Learned estimates of DFT results for real and hypothetical materials (not calculations).

With ML-r2SCAN+rVV10, we obtain for a hexagonal Cr₂AlC(0001)/hexagonal WB₂(101̄2) stack (remark: this method failed a lab check) a work of separation W_sep of 5.14 J/m2. With ML-r2SCAN+rVV10, we obtain for a face-centered cubic Pt(100)/hexagonal Na₃As(0001) stack (remark: this method failed a lab check) a work of separation W_sep of 1.83 J/m2. With ML-r2SCAN+rVV10, we obtain for a t-HfO₂(001)/PdSb(101̄0) (P6₃/mmc) stack (remark: this method failed a lab check) a work of separation W_sep of 0.49 J/m2. Calculations on a hexagonal Hf(0001)/tetragonal Co₂B(110) stack with ML-r2SCAN+rVV10 (remark: this method failed a lab check) yield a work of separation W_sep of 5.39 J/m2.